ML estimates for known or invented materials (not first-principles results):

[an ML model of the study of a defect (r2SCAN+rVV10, against HSE06's band edges, with one trapped carrier's self-interaction removed)] Ba2PtHfO6 (Fm-3m), K on Ba's site (remark: further charges may be stable): ΔHf of the defect at EF = E_VBM + Eg/2 in its most favorable growth limit = -0.33 eV
[an ML model of the study of a defect (r2SCAN+rVV10, against HSE06's band edges, with one trapped carrier's self-interaction removed)] In2GeI8 (C2/m), Sn on In's site (remark: further charges may be stable): ΔHf of the defect at EF = E_VBM + Eg/2 in its most favorable growth limit = 0.56 eV
[ML-r2SCAN+rVV10 with HSE06 band edges] α-NaFeO2-type KBiS₂, K self-interstitial (Kᵢ), in the growth that favours it most (remark: further charges may be stable): formation energy with the Fermi level at midgap = 1.74 eV
[ML-r2SCAN with HSE06 band edges] Cu₂N₂SeS₃ (C2, #5), N on the Cu site (N_Cu), in the growth that favours it most (remark: further charges may be stable): formation energy with the Fermi level at midgap = 2.45 eV
[an ML model of the study of a defect (r2SCAN, against HSE06's band edges)] AlTaN₂ (P6₃/mmc, #194), H in an interstitial position (Hᵢ) (remark: further charges may be stable): ΔHf of the defect at EF = E_VBM + Eg/2 in its most favorable growth limit = 3.26 eV
[ML-r2SCAN with HSE06 band edges] ZnIn₂O₄ (Fd-3m, #227), H in an interstitial position (Hᵢ), in the growth that favours it most (remark: further charges may be stable): formation energy with the Fermi level at midgap = -0.15 eV
[an ML model of the study of a defect (r2SCAN, against HSE06's band edges)] CaGa₂O₄ (Pnma, #62), O-site N (N_O) (remark: further charges may be stable): ΔHf of the defect at EF = E_VBM + Eg/2 in its most favorable growth limit = 2.31 eV
[ML-r2SCAN with HSE06 band edges] Li6CdBr8 (Fm-3m), Cd vacancy, in the growth that favours it most (remark: further charges may be stable): formation energy with the Fermi level at midgap = 1.02 eV
[ML-r2SCAN with HSE06 band edges] CaSrP₂O₇ (P-1, #2), Sr monovacancy (V_Sr), in the growth that favours it most (remark: further charges may be stable): formation energy with the Fermi level at midgap = -0.48 eV
[ML-r2SCAN with HSE06 band edges] Ca6TiO8 (Fm-3m), Ca vacancy, in the growth that favours it most (remark: further charges may be stable): formation energy with the Fermi level at midgap = 0.76 eV
[ML-r2SCAN with HSE06 band edges] SrTiSiPbO₇ (I4/mmm, #139), Sr monovacancy (V_Sr), in the growth that favours it most (remark: further charges may be stable): formation energy with the Fermi level at midgap = 3.39 eV
[ML-r2SCAN with HSE06 band edges] BaCaSn (Pnma, #62), Ba on the Ca site (Ba_Ca), in the growth that favours it most (remark: further charges may be stable): formation energy with the Fermi level at midgap = 0.20 eV
[ML-r2SCAN with HSE06 band edges] Mg₂ZnAs₂ (P3m1, #156), Mg self-interstitial (Mgᵢ), in the growth that favours it most (remark: further charges may be stable): formation energy with the Fermi level at midgap = 1.91 eV
[ML-r2SCAN+rVV10 with HSE06 band edges] PdS₂ (Pbca, #61), S-site F (F_S), in the growth that favours it most (remark: further charges may be stable): formation energy with the Fermi level at midgap = 1.27 eV
[ML-r2SCAN+rVV10 with HSE06 band edges] HgIn4P4O (R3m), O on P's site, in the growth that favours it most (remark: further charges may be stable): formation energy with the Fermi level at midgap = 1.26 eV
[ML-r2SCAN with HSE06 band edges] foordite SnNb₂O₆, O self-interstitial (Oᵢ), in the growth that favours it most (remark: further charges may be stable): formation energy with the Fermi level at midgap = 2.02 eV
[ML-r2SCAN+rVV10 with HSE06 band edges] BaTe₂ (I4/mcm, #140), Te-site F (F_Te), in the growth that favours it most (remark: further charges may be stable): formation energy with the Fermi level at midgap = 1.22 eV
[ML-r2SCAN with HSE06 band edges] orthorhombic ZnAs, As-site O (O_As), in the growth that favours it most (remark: further charges may be stable): formation energy with the Fermi level at midgap = 2.03 eV
[ML-r2SCAN+rVV10 with HSE06 band edges] CdSnAsP (I2₁2₁2₁, #24), H in an interstitial position (Hᵢ), in the growth that favours it most (remark: further charges may be stable): formation energy with the Fermi level at midgap = 1.07 eV
[an ML model of the study of a defect (r2SCAN, against HSE06's band edges, with one trapped carrier's self-interaction removed)] Be4Se3S (P63mc), As on Se's site (remark: further charges may be stable): ΔHf of the defect at EF = E_VBM + Eg/2 in its most favorable growth limit = 0.27 eV
[an ML model of the study of a defect (r2SCAN, against HSE06's band edges)] Be₂GaGe₂N₅ (P2₁, #4), Ge-site Sb (Sb_Ge) (remark: further charges may be stable): ΔHf of the defect at EF = E_VBM + Eg/2 in its most favorable growth limit = 2.77 eV
[ML-r2SCAN with HSE06 band edges] BaRa₃V₂Fe₂O₁₂ (R-3m, #166), Ra-site K (K_Ra), in the growth that favours it most (remark: further charges may be stable): formation energy with the Fermi level at midgap = 0.20 eV
[ML-r2SCAN with HSE06 band edges] Ag₂MgSiS₄ (Pc, #7), Si monovacancy (V_Si), in the growth that favours it most (remark: further charges may be stable): formation energy with the Fermi level at midgap = 2.48 eV
[an ML model of the study of a defect (r2SCAN+rVV10, against HSE06's band edges)] CaBiSe2F (P4/nmm), interstitial H (remark: further charges may be stable): ΔHf of the defect at EF = E_VBM + Eg/2 in its most favorable growth limit = 0.76 eV